Estimated by a model fitted to DFT

ML-predicted r2SCAN+rVV10 predicts that P21/m Nb2Se3(10-1) on Fm-3m Co(110) has an interface separation energy of 1.8 J/m².
ML-predicted r2SCAN+rVV10 gives a tantalum diboride (10-11) [P6/mmm]/TbMg (110) [Pm-3m] junction an interface separation energy of 2.7 J/m².
ML-predicted r2SCAN+rVV10 gives a Hf3AlN (010) [Cmcm]/yttrium fluoride (010) [Pnma] junction (remark: this method failed a lab check: work of separation) an interface separation energy of 1.1 J/m².
ML-predicted r2SCAN+rVV10 gives P63/mmc Pt2Si3(0001) on P4/mmm TiAl(001) an interface separation energy of 4.5 J/m².
ML-predicted r2SCAN+rVV10 predicts that a tungsten carbide (10-11) [P-6m2]/bismuth telluride (0001) [R-3m] junction (remark: this method failed a lab check: work of separation) has an interface separation energy of 1.6 J/m².
ML-predicted r2SCAN+rVV10 gives a dinickel silicide (100) [Pnma]/platinum silicide (011) [Pnma] junction an interface separation energy of 3.1 J/m².
ML-predicted r2SCAN+rVV10 gives a holmium monotelluride (100) [Fm-3m]/nickel (111) [Fm-3m] junction an interface separation energy of 2.3 J/m².
ML-predicted r2SCAN+rVV10 gives an indium monoselenide (0001) [P63/mmc]/hexaindium heptasulfide (101) [P21/m] junction an interface separation energy of 0.2 J/m².